A machine-learned model estimated all of the following values to approximate the stated functional; they are not calculations or measurements. Some random noise has been added.

Checked the surrogate DFT (r2SCAN) interfacial segregation energy for the Ag interstitial at the boundary between SiGe(110) and a film of SrSi (remark: an idealized interface) and got about -2.47 eV.
The predicted pairing energy for neutral defects (positive = bound) for the fluorine-copper pair (F_i–Cu_i) in Ge, using surrogate hybrid DFT (HSE06), is 0.7 eV.
In the surrogate r2SCAN+rVV10 description of Au(111) bonded to VC(001) with S at a dose of 9.3e14 cm^-2 in between (remark: this method has passed no lab check, and failed one on pairs that react), the interfacial work of separation is about 0.5 J m-2.
System: In(101) on Al-terminated V2AlC(0001) with F at 0.43 monolayer coverage where the two meet (remark: not checked against measurements); functional: surrogate DFT (r2SCAN); relaxed separation work: about 0.79 J m-2.
